Predictions of a model fitted to DFT (not first-principles results):

In5Sn24Sb5 in No. 216 by ML-r2SCAN+rVV10 => average linear thermal expansivity at room temperature 6.2 ×10⁻⁶ K⁻¹
Ga0.1875In0.8125As/CdS heterojunction, coherently strained to (110)-oriented InP by ML-HSE06+SOC (remark: this method failed a lab check) => conduction band offset of CdS with respect to In0.8125Ga0.1875As 0.14 eV
amorphous Ir54Si28Zr10La8 oxynitride with 19% N by ML-DFT (r2SCAN) (remark: a learned potential made the glass) => static k value 14.9
TiBe2C2(101) surface in No. 58 by ML-DFT (r2SCAN) => surface formation energy 1.67 J/m2
amorphous Al64Pb36 oxide by ML-r2SCAN with HSE06's shift (remark: a learned potential made the glass; this method failed a lab check) => predicted band gap energy by the Tauc method 3.58 eV
film of ScPd3 on AlGaN2(10-10) by ML-r2SCAN with HSE06 band edges (remark: this method failed a lab check) => Schottky barrier height for electrons 1.83 eV
ZrVGe in No. 139, single V ↔ Zr site swap, charge: 0 by ML-DFT (r2SCAN) => energy cost of swapping two nearby atoms 1.98 eV
HfAl2O5 in No. 14 by ML-G0W0 with spin-orbit coupling => predicted band gap Eg 7.20 eV
InSi2Bi3Se9 in R-3 by ML-r2SCAN and r2SCAN+rVV10 => ε∞ 10.0
TiGeSi in Cmcm, (010) surface by ML-RPBE => DFT-RPBE adsorption energy E_ads of H 0.13 eV
monoclinic double perovskite Sr2InNbO6, Li atom occupying a Sr lattice site (Li_Sr) by ML-r2SCAN with HSE06 band edges (remark: further charges may be stable) => charge-state transition level (-1/0) referenced to the VBM 0.96 eV
ordered AgGaTe1.5S0.5 in No. 5, at a temperature of 300 K by ML-r2SCAN+rVV10 => lattice contribution to thermal conductivity in the isotopically pure limit 0.82 W/(m·K)
K2MnGeTe4 in C2/c, temperature: 300 by ML-r2SCAN+rVV10 => lattice contribution to the thermal conductivity at room temperature (directional average, single isotope per element, r2SCAN + BTE) 0.37 W/(m·K)
barium calcium tungstate (Ba2CaWO6) in No. 148, (0001) surface plane, from the bulk band edges by ML-hybrid DFT (HSE06) => E_vac − E_VBM 4.17 eV
amorphous NiIrP (atomic ratio Ni:Ir:P = 62:20:18) by ML-DFT (r2SCAN) (remark: a learned potential made the glass) => mass density 11.52 g/cm³
single-layer MoSSe (S side down)/Ru(10-11) by ML-r2SCAN+rVV10 => unrelaxed W_sep 1.85 J/m2
Ba3Ca4Sc2Ge2P4 in No. 150, neutral P vacancy defect (v_P), P-rich by ML-r2SCAN+rVV10 => formation energy 4.18 eV
Sc7Ga5Te2Se4O12 in No. 12, at a temperature of 300 K by ML-DFT (r2SCAN) => lattice contribution to thermal conductivity in the isotopically pure limit 7.3 W/(m·K)
monolayer MoTe2 on Mo(111) by ML-r2SCAN+rVV10 with HSE06 band edges (remark: this method failed a lab check) => Schottky barrier height for electrons 0.63 eV
amorphous In26.2Al19O28.5N26.3 by ML-r2SCAN+rVV10 (remark: a learned potential made the glass) => E 126 GPa
R-3m RbErO2(0001) on F-43m ZnSe(100), fit 2 by ML-r2SCAN+rVV10 with HSE06 band edges (remark: 4f levels left out) => valence band offset of RbErO2 with respect to ZnSe 1.79 eV
CaV4O8 in P-1 by ML-r2SCAN+U and HSE06 => ε∞ 4.81
YbCoZn in No. 62 by ML-DFT (r2SCAN) => formation energy -0.15 eV per atom
Fe on 3C-SiC(001) by ML-DFT (r2SCAN) => energy per unit interface area 3.92 J/m2
tetragonal CaMoO4(101)/monoclinic SrAl4O7(110) interface by ML-r2SCAN+rVV10 (remark: this method failed a lab check) => ideal work of separation (W_sep) 1.58 J/m2
film of a-Zn0.6Y0.4O1.2 on SiGe by ML-r2SCAN with hybrid band edges (remark: a learned potential made the glass; this method failed a lab check) => CBO (Zn0.6Y0.4O1.2 relative to SiGe) 0.57 eV
Pnma NiSi(001) on Pnma YAlO3(001) by ML-r2SCAN+rVV10 with HSE06 band edges (remark: this method failed a lab check) => Schottky barrier height for electrons 3.11 eV
cubic BN(110)/tetragonal CaMoO4(001) interface by ML-r2SCAN+rVV10 (remark: this method failed a lab check) => ideal work of separation (W_sep) 0.88 J/m2
ScLa9N9 in P-1, (-121) surface by an ML model of the study of adsorption in HSE06 (starting from r2SCAN+rVV10's structures) => CO adsorption energy (HSE06) -1.66 eV
Hg-doped Co at 500 K by ML-DFT (r2SCAN) => ΔG_seg at grain boundaries -0.72 eV
Co3Mn on a-Al2O3 by ML-DFT (r2SCAN) (remark: a learned potential made the glass) => rigid work of separation 1.75 J/m2
Sr3SnSeS3 in No. 221 by ML-DFT (r2SCAN) => bulk modulus B 50.0 GPa